Surrogate-model predictions

{"formula": "P4/mmm NbIr(100) on Pnnm FeSe2(101)", "xc": "ML-predicted r²SCAN+rVV10", "remark": "this method failed a lab check: work of separation", "ideal work of separation (W_sep) [J/m²]": 2.79}
{"formula": "I4/mcm Ta5Si3(110) on a Pm-3m TbZn(110) substrate", "xc": "ML-predicted r²SCAN+rVV10", "ideal work of separation (W_sep) [J/m²]": 3.27}
{"formula": "Pm-3n Nb3Au(110) on a Fd-3m LaNi2(110) substrate", "xc": "ML-predicted r²SCAN+rVV10", "ideal work of separation (W_sep) [J/m²]": 4.24}
{"formula": "Fm-3m LiF(100) on a Fm-3m MgS(100) substrate", "xc": "ML-predicted r²SCAN+rVV10", "ideal work of separation (W_sep) [J/m²]": 0.36}
{"formula": "Imm2 Cu2GeTe3(010) on a Fm-3m Co(111) substrate", "xc": "ML-predicted r²SCAN+rVV10", "ideal work of separation (W_sep) [J/m²]": 1.68}
{"formula": "P42/mnm TaO2(110) on Pm-3m Ba3SnO(100)", "xc": "ML-predicted r²SCAN+rVV10", "ideal work of separation (W_sep) [J/m²]": 1.7}
{"formula": "Pm-3m Ni3Si(111) on a C2/m In2Si2O7(010) substrate", "xc": "ML-predicted r²SCAN+rVV10", "remark": "this method failed a lab check: work of separation", "ideal work of separation (W_sep) [J/m²]": 2}
{"formula": "P-421m BaSe3(101) on a R-3m Bi2Te2S(0001) substrate", "xc": "ML-predicted r²SCAN+rVV10", "ideal work of separation (W_sep) [J/m²]": 0.33}
{"formula": "Fm-3m PbSe(100) on P42/mnm NiF2(100)", "xc": "ML-predicted r²SCAN+rVV10", "ideal work of separation (W_sep) [J/m²]": 0.42}
{"formula": "interface between Mo(110) and MoSi2(110)", "xc": "ML-predicted r²SCAN+rVV10", "remark": "this method has passed no lab check, and failed one on pairs that react", "separation work [J/m²]": 4.73}
{"formula": "Pm-3m TmTl(111) on a F-43m SiC(111)A substrate", "xc": "ML-predicted r²SCAN+rVV10", "remark": "this method failed a lab check: work of separation", "ideal work of separation (W_sep) [J/m²]": 3.55}
{"formula": "Pm-3m FeNi3(100) on a Fm-3m NaI(100) substrate", "xc": "ML-predicted r²SCAN+rVV10", "remark": "this method failed a lab check: work of separation", "ideal work of separation (W_sep) [J/m²]": 0.66}
{"formula": "I4/m Ba2CaWO6(110) on a F-43m GaSb(100) substrate", "xc": "ML-predicted r²SCAN+rVV10", "ideal work of separation (W_sep) [J/m²]": 1.36}
{"formula": "Fm-3m Ni(110) on a Pnma NiSi(111) substrate", "xc": "ML-predicted r²SCAN+rVV10", "ideal work of separation (W_sep) [J/m²]": 4.72}
{"formula": "R-3m As(0001) on Pnma GeS(100)", "xc": "ML-predicted r²SCAN+rVV10", "remark": "this method failed a lab check: work of separation", "ideal work of separation (W_sep) [J/m²]": 0.35}
{"formula": "Im-3m W(110) on P2/c GdTaO4(001)", "xc": "ML-predicted r²SCAN+rVV10", "remark": "this method failed a lab check: work of separation", "ideal work of separation (W_sep) [J/m²]": 1.86}
{"formula": "interface between Sn(100) and Sn-terminated SrSnO3(010)", "xc": "ML-predicted r²SCAN+rVV10", "remark": "this method failed a lab check: a work of adhesion's change between two substrates", "separation work [J/m²]": 1.09}
{"formula": "P63/mmc Mg(10-11) on an I41/amd ZrSiO4(110) substrate", "xc": "ML-predicted r²SCAN+rVV10", "remark": "this method failed a lab check: work of separation", "ideal work of separation (W_sep) [J/m²]": 1.12}
{"formula": "Fm-3m Cu(111) on a Fm-3m CdF2(110) substrate", "xc": "ML-predicted r²SCAN+rVV10", "remark": "this method failed a lab check: work of separation", "ideal work of separation (W_sep) [J/m²]": 1.01}
{"formula": "interface between CuPd(110) and HfSiO4(101)", "xc": "ML-predicted r²SCAN+rVV10", "remark": "this method failed a lab check: a work of adhesion's change between two substrates", "separation work [J/m²]": 1.31}
{"formula": "Fm-3m CoSi2(111) on P4/mmm FePt(100)", "xc": "ML-predicted r²SCAN+rVV10", "ideal work of separation (W_sep) [J/m²]": 3.91}
{"formula": "P-6m2 TaN(11-20) on a P42/mcm AgTaF6(001) substrate", "xc": "ML-predicted r²SCAN+rVV10", "remark": "this method failed a lab check: work of separation", "ideal work of separation (W_sep) [J/m²]": 1.56}
{"formula": "Cmcm ZrSi(001) on a P6/mmm SrAg5(11-21) substrate", "xc": "ML-predicted r²SCAN+rVV10", "ideal work of separation (W_sep) [J/m²]": 2.03}
{"formula": "Pm-3m Ti3AlN(110) on an I-42d CuAlS2(110) substrate", "xc": "ML-predicted r²SCAN+rVV10", "remark": "this method failed a lab check: work of separation", "ideal work of separation (W_sep) [J/m²]": 2.8}